Output of a DFT surrogate for real and hypothetical materials

TiMnPdRhSe5 (P-6m2) | ML-r2SCAN+rVV10 | shear modulus 25.1 GPa
trigonal Li2CeP2(0001)/hexagonal MoTe2(0001) | ML-r2SCAN+rVV10 with HSE06 band edges | valence band step from the substrate to the film 0.45 eV
Co2HfSnO6 (Ibca) | ML-HSE06 hybrid DFT | electronic dielectric constant 4.15
V2ZnGa7Fe2Ni2 (P4mm) | ML-r2SCAN meta-GGA | bare plasma frequency ωpl 2.42 eV
SrCaCuO2I2 (I4mm) | ML-r2SCAN+U+rVV10 | bulk modulus B 39.4 GPa
amorphous C53Si47 at 2.772 g/cm³ | ML-r2SCAN+rVV10 (remark: a learned potential made the glass) | E-modulus 290 GPa
amorphous La24.6Ta6Nb5O64.4 | ML-r2SCAN meta-GGA (remark: a learned potential made the glass) | static dielectric constant 24.0
Os(0001) on TiO2(101) (rutile structure) | ML-r2SCAN+rVV10 with HSE06 band edges | Ec − EF at the interface 0.82 eV